P-3m1 SiTe2(0001) on I-42d ZnGeAs2(110); ML-r2SCAN+rVV10 with HSE06 band edges (remark: this method failed a lab check); n-type Schottky barrier 0.7 eV
Pm3̄m FeNi₃(110)/Fm3̄m RbBr(100); ML-r2SCAN+rVV10 with HSE06 band edges (remark: this method failed a lab check); n-type Schottky barrier 1.4 eV
P4/mmm TiAlN₂(001) [rock salt (100)]/I4/mmm Rb₂HgO₂(001); ML-r2SCAN+rVV10 with HSE06 band edges (remark: this method failed a lab check); n-type Schottky barrier 0.8 eV
Fd3̄m TiW(100) [bcc (100)]/P6₃mc CdS(101̄0); ML-r2SCAN+rVV10 with HSE06 band edges (remark: this method failed a lab check); n-type Schottky barrier 0.2 eV
Fm3̄m CoSi₂(110)/R3̄m CuGaO₂(011̄2); ML-r2SCAN+rVV10 with HSE06 band edges (remark: this method failed a lab check); n-type Schottky barrier 1.0 eV
Pm3̄m NbO(100)/Fm3̄m CdS(100); ML-r2SCAN+rVV10 with HSE06 band edges (remark: this method failed a lab check); n-type Schottky barrier -0.6 eV
Fm3̄m VN(100)/Pbam PbZrO₃(011); ML-r2SCAN+rVV10 with HSE06 band edges (remark: this method failed a lab check); n-type Schottky barrier 0.7 eV
Pnma Nb₂C(201)/P6₃mc AlN(112̄0); ML-r2SCAN+rVV10 with HSE06 band edges (remark: this method failed a lab check); n-type Schottky barrier 2.5 eV
P2₁/c MoO₂(101̄)/Pnma Ca₂Sn(001); ML-r2SCAN+rVV10 with HSE06 band edges (remark: this method failed a lab check); n-type Schottky barrier 0.7 eV
Fm-3m LaS(100) on P-4m2 InGaSb2(112) [zincblende (110)]; ML-r2SCAN+rVV10 with HSE06 band edges (remark: this method failed a lab check); n-type Schottky barrier 0.1 eV
P6₃/mmc AlTi₄N₃(0001)/I4̄2d CuBSe₂(110); ML-r2SCAN+rVV10 with HSE06 band edges (remark: this method failed a lab check); n-type Schottky barrier 1.2 eV
P6/mmm MgB2(10-10) on I4mm BaSrTi2O6(110) [perovskite (100)]; ML-r2SCAN+rVV10 with HSE06 band edges (remark: this method failed a lab check); n-type Schottky barrier 0.2 eV
P41212 Ti5Si4(001) on R-3m KLaO2(10-14), fit 3; ML-r2SCAN+rVV10 with HSE06 band edges (remark: this method failed a lab check); n-type Schottky barrier 1.3 eV
P6₃/mmc C(0001)/P6₃/mmc InGaO₃(101̄0); ML-r2SCAN+rVV10 with HSE06 band edges (remark: this method failed a lab check); n-type Schottky barrier 0.7 eV
P2₁/c Pt₅Se₄(001)/Fm3̄m CaS(100); ML-r2SCAN+rVV10 with HSE06 band edges (remark: this method failed a lab check); n-type Schottky barrier 2.1 eV
Fm3̄m Al(110)/P2₁/c La₂SiO₅(100); ML-r2SCAN+rVV10 with HSE06 band edges (remark: this method failed a lab check); n-type Schottky barrier 1.7 eV